Estimated by a model fitted to DFT

With estimated r2SCAN+rVV10, we obtain for Sb(0001) on CaMoO4(001) (scheelite structure) (remark: this method failed a lab check: a work of adhesion's change between two substrates) a work of separation of 0.26 J/m^2.
Calculations on a film of Ni2In3(01-11) (P-3m1) on Ti2O(01-11) (P-3m1) with estimated r2SCAN+rVV10 yield a work of separation of 2.27 J/m^2.
With estimated r2SCAN+rVV10, we obtain for a film of HfO2(001) (Pbca) on SrCaSn(100) (Pnma) a work of separation of 1.25 J/m^2.
Calculations on a film of HfMo2(100) (Fd-3m) on YSi(001) (Cmcm) with estimated r2SCAN+rVV10 yield a work of separation of 3.35 J/m^2.
Calculations on a film of Hf3AlN(021) (Cmcm) on Ta2O5(110) (C2/c) with estimated r2SCAN+rVV10 (remark: this method failed a lab check: work of separation) yield a work of separation of 2.24 J/m^2.
With estimated r2SCAN+rVV10, we obtain for P63mc AlN(0001)A on P-3m1 ZrS2(0001) a work of separation of 1.42 J/m^2.
Calculations on Fm-3m ScSb(100) on I4/mmm CsAuCl3(112) with estimated r2SCAN+rVV10 (remark: this method failed a lab check: work of separation) yield a work of separation of 1.01 J/m^2.
Calculations on a film of BaAg2(011) (Imma) on ThSe(100) (Fm-3m) with estimated r2SCAN+rVV10 yield a work of separation of 0.81 J/m^2.
Calculations on a film of ZrIr3(111) (Pm-3m) on Zr2Si(001) (I4/mcm) with estimated r2SCAN+rVV10 yield a work of separation of 4.72 J/m^2.
Calculations on P-3m1 CaMg2Sb2(10-11) on P3121 Te(10-10) with estimated r2SCAN+rVV10 yield a work of separation of 0.44 J/m^2.
With estimated r2SCAN+rVV10, we obtain for a film of PrHg(110) (Pm-3m) on TaRuSb(110) (F-43m) (remark: this method failed a lab check: work of separation) a work of separation of 2.45 J/m^2.
With estimated r2SCAN+rVV10, we obtain for a film of Pd2Si(10-10) (P-62m) on TbVO4(110) (I4_1/amd) (remark: this method failed a lab check: work of separation) a work of separation of 1.09 J/m^2.
With estimated r2SCAN+rVV10, we obtain for a film of Cu(100) (Fm-3m) on MgCu2(100) (Fd-3m) a work of separation of 3.27 J/m^2.
Calculations on Ru(0001)/Sn-ended Ti2SnC(0001) with estimated r2SCAN+rVV10 (remark: this method has passed no lab check, and failed one on pairs that react) yield a work of separation of 3.88 J/m^2.
With estimated r2SCAN+rVV10, we obtain for a film of MnS(100) (Fm-3m) on NaCl(100) (Fm-3m) a work of separation of 0.34 J/m^2.
With estimated r2SCAN+rVV10, we obtain for Cr(110) on Y-ended YB2(0001) (aluminium diboride structure) (remark: this method has passed no lab check, and failed one on pairs that react) a work of separation of 3.05 J/m^2.
Calculations on a film of BaTiO3(100) (P4mm) on BN(100) (F-43m) with estimated r2SCAN+rVV10 yield a work of separation of 2.86 J/m^2.
With estimated r2SCAN+rVV10, we obtain for a film of ZnO(11-20) (P6_3mc) on FeS2(100) (Pa-3) a work of separation of 1.89 J/m^2.
Calculations on Cr(110)/Li3PO4(010) with estimated r2SCAN+rVV10 (remark: this method failed a lab check: a work of adhesion's change between two substrates) yield a work of separation of 1.01 J/m^2.
Calculations on a film of RbDyO2(10-14) (R-3m) on KI(110) (Fm-3m) with estimated r2SCAN+rVV10 yield a work of separation of 0.31 J/m^2.
Calculations on a film of Pd4Se(001) (P-42_1c) on NaI(100) (Fm-3m) with estimated r2SCAN+rVV10 (remark: this method failed a lab check: work of separation) yield a work of separation of 0.87 J/m^2.
Calculations on a film of AgBr(100) (Fm-3m) on Ba2CaWO6(110) (I4/m) with estimated r2SCAN+rVV10 yield a work of separation of 0.94 J/m^2.
With estimated r2SCAN+rVV10, we obtain for Os(0001)/LiCl(001) (remark: this method failed a lab check: a work of adhesion's change between two substrates) a work of separation of 0.44 J/m^2.
With estimated r2SCAN+rVV10, we obtain for a film of LuIr2(110) (Fd-3m) on GaO2H(100) (Pnma) (remark: this method failed a lab check: work of separation) a work of separation of 1.83 J/m^2.
Calculations on Fm-3m Co2MnSn(100) on P42/mnm IrO2(110) with estimated r2SCAN+rVV10 yield a work of separation of 3.67 J/m^2.
Calculations on a film of V3B4(001) (Immm) on Sn(101) (I4_1/amd) with estimated r2SCAN+rVV10 yield a work of separation of 3.28 J/m^2.
Calculations on a film of ZrSi(001) (Cmcm) on Pr(0001) (P6_3/mmc) with estimated r2SCAN+rVV10 yield a work of separation of 2.46 J/m^2.
With estimated r2SCAN+rVV10, we obtain for a film of CuAu(110) (P4/mmm) on W5Si3(100) (I4/mcm) a work of separation of 2.68 J/m^2.
With estimated r2SCAN+rVV10, we obtain for P-3m1 Ta2C(10-10) on R-3m RbHoS2(0001) (remark: this method failed a lab check: work of separation) a work of separation of 0.4 J/m^2.
With estimated r2SCAN+rVV10, we obtain for a film of W(100) (Pm-3n) on CaMoO4(001) (I4_1/a) (remark: this method failed a lab check: work of separation) a work of separation of 2.26 J/m^2.
With estimated r2SCAN+rVV10, we obtain for Ga(010)/corundum-structured Al2O3(0001) (remark: this method failed a lab check: a work of adhesion's change between two substrates) a work of separation of 0.92 J/m^2.
Calculations on a film of YAg(110) (Pm-3m) on Ni2B(110) (I4/mcm) with estimated r2SCAN+rVV10 yield a work of separation of 3.81 J/m^2.